Neural-network predictions (not first-principles results)

## MnSi/β-Ga2O3(010) metal-semiconductor junction
ML-r2SCAN with HSE06 band edges results
remark: this method failed a lab check
electron barrier: 0.46 eV

## cubic KMnF3(100)/orthorhombic InGaN2(100) [wurtzite (11-20)] heterointerface
ML-r2SCAN+rVV10 with HSE06 band edges results
valence offset (film less substrate): -0.95 eV

## Ti2Mo3C5 (Pnma)
ML-DFT (LDA) results
bulk modulus: 346 GPa

## Mn3RhSe6 (R3, no. 146)
ML-DFT (r2SCAN) results
bulk modulus: 73 GPa

## Cr3Ge/ZnSe(001) metal-semiconductor junction
ML-r2SCAN with HSE06 band edges results
remark: this method failed a lab check
electron barrier: 1.22 eV

## IrSn2/AlGaN2(000-1) metal-semiconductor junction
ML-r2SCAN with HSE06 band edges results
remark: this method failed a lab check
electron barrier: 2.60 eV

## Se0.46Te0.31Si0.2As0.03 glass
ML-r2SCAN+D3 results
remark: a learned potential made the glass
formation energy: -0.16 eV/atom

## Nb(110) on W-ended WC(0001) (tungsten carbide structure)
ML-r2SCAN+rVV10 results
remark: this method failed a lab check
work of separation: 5.22 J/m²

## Ba3Nb2O8 (C2/m, no. 12), point defect V_{O}
ML-hybrid DFT (HSE06) results
remark: further charges may be stable
transition level above valence band (0/-1): 5.48 eV

## cadmium pyrotantalate (Cd2Ta2O7) (Cmc21, no. 36), (0 1 0) surface, from the bulk band edges
ML-hybrid DFT (HSE06) results
ionization potential: 7.78 eV

## PdAu (Fd-3m), (311) surface
ML-DFT (r2SCAN) results
adsorption energy of H by r2SCAN: -0.49 eV

## interface between crystalline Mo3AlN4 and ZrO2
ML-DFT (r2SCAN) results
remark: a learned potential made the glass
unrelaxed work of separation: 2.53 J/m²